Surrogate-model predictions for possibly hypothetical materials (not first-principles results)

compound & theory & remark & n-type Schottky barrier height [eV] \\
\hline
LuB2 on α-Ga2O3(0001) & ML-r2SCAN with HSE06 band edges & this method failed a lab check & -0.07 \\
Pd2B on H-terminated diamond(111) & ML-r2SCAN with HSE06 band edges & this method failed a lab check & 4.66 \\
Ir2Si on InAlAs2(110) & ML-r2SCAN with HSE06 band edges & this method failed a lab check & 0.47 \\
Ca3Au on Ge(111) & ML-r2SCAN with HSE06 band edges & this method failed a lab check & 0.44 \\
Mo3Si on F-terminated diamond(111) & ML-r2SCAN with HSE06 band edges & this method failed a lab check & 0.72 \\
LaSn3 on BAs(001) & ML-r2SCAN with HSE06 band edges & this method failed a lab check & 1.22 \\
HfZn2 on 3C-SiC(001) & ML-r2SCAN with HSE06 band edges & this method failed a lab check & 0.39 \\
MoB on GaN(10-10) & ML-r2SCAN with HSE06 band edges & this method failed a lab check & 0.93 \\
TaIr on β-Ga2O3(-201) & ML-r2SCAN with HSE06 band edges & this method failed a lab check & -0.04 \\
ZrRu on N-terminated diamond(111) & ML-r2SCAN with HSE06 band edges & this method failed a lab check & 1.79 \\
ErSb on AlGaN2(0001) & ML-r2SCAN with HSE06 band edges & this method failed a lab check; 4f levels left out & 1.38 \\
NbNi3 on ZnO(000-1) & ML-r2SCAN with HSE06 band edges & this method failed a lab check & 0.23 \\
SrSi on AlGaN2(0001) & ML-r2SCAN with HSE06 band edges & this method failed a lab check & 0.57 \\
Pd2B on O-terminated diamond(001) & ML-r2SCAN with HSE06 band edges & this method failed a lab check & 2.85 \\
Ta3Sn on H-terminated diamond(001) & ML-r2SCAN with HSE06 band edges & this method failed a lab check & 4.91 \\
Y5Ge3 on H-terminated diamond(110) & ML-r2SCAN with HSE06 band edges & this method failed a lab check & 4.12 \\
Nb3Os on AlSb(001) & ML-r2SCAN with HSE06 band edges & this method failed a lab check & 1.02 \\
MoN on 4H-SiC(0001) & ML-r2SCAN with HSE06 band edges & this method failed a lab check & 1.41 \\
Ta2C on InAlAs2(110) & ML-r2SCAN with HSE06 band edges & this method failed a lab check & 0.30 \\
YIr2 on 3C-SiC(001) & ML-r2SCAN with HSE06 band edges & this method failed a lab check & 0.65 \\
NbPt2 on diamond(001) & ML-r2SCAN with HSE06 band edges & this method failed a lab check & 4.23 \\
NiB on Cd2SeTe(001) & ML-r2SCAN with HSE06 band edges & this method failed a lab check & 0.06 \\
WGe2 on Si(111), with segregated Bi & ML-r2SCAN with HSE06 band edges & this method failed a lab check & 0.42 \\
ScPd2Ga on AlGaN2(000-1) & ML-r2SCAN with HSE06 band edges & this method failed a lab check & 1.60 \\
Ti3Ga on CdTe(001) & ML-r2SCAN with HSE06 band edges & this method failed a lab check & 0.40 \\
GdSi on β-Ga2O3(100) & ML-r2SCAN with HSE06 band edges & this method failed a lab check; 4f levels left out & 0.04 \\
ZrB2 on Si(111), with segregated F & ML-r2SCAN with HSE06 band edges & this method failed a lab check & 0.41 \\
ScIn3 on BP(001) & ML-r2SCAN with HSE06 band edges & this method failed a lab check & 0.78 \\
MoB on 6H-SiC(000-1) & ML-r2SCAN with HSE06 band edges & this method failed a lab check & 1.05 \\
MgIn on AlGaN2(000-1) & ML-r2SCAN with HSE06 band edges & this method failed a lab check & 1.44 \\
Cr3Ge on O-terminated diamond(001) & ML-r2SCAN with HSE06 band edges & this method failed a lab check & 2.84 \\
LaTe on 6H-SiC(000-1) & ML-r2SCAN with HSE06 band edges & this method failed a lab check & 2.40 \\